Te₁₁H₁₀N₄O [#41] was studied in ML-r2SCAN+rVV10, where its hole mass equals 0.68 m_e. Within ML-DFT-HSE06, LaPtNbO₆ [#33] is found to have a predicted band gap of 2.76 eV. single-layer BiOI supported on NiSi₂(110) was studied in ML-r2SCAN+rVV10, where its unrelaxed work of separation equals 0.29 J/m². Within ML-r2SCAN and r2SCAN+rVV10, Sr2Ca2Bi2Se [I4/mmm] is found to have a static dielectric constant of 28.4. CdSe(101̄0) covered by Ni₂Ge was studied in ML-DFT-r2SCAN, where its interface energy equals 1.12 J/m². Within ML-r2SCAN with HSE06 band edges, interstitial indium (Inᵢ) in Mg₂In₄SeS₇ [#14] (in the growth environment that most promotes this defect) (remark: further charges may be stable) is found to have a formation energy with Fermi level in mid gap of 0.05 eV. Within ML-r2SCAN with HSE06 band edges, PtCoO2 on β-Ga2O3(100) (remark: this method failed a lab check) is found to have an electron barrier of 2.24 eV. Within ML-r2SCAN+rVV10 with HSE06 band edges, Fm-3m NaF(100) on I4/mcm TlInSe2(100) is found to have a valence offset (film less substrate) of -3.06 eV.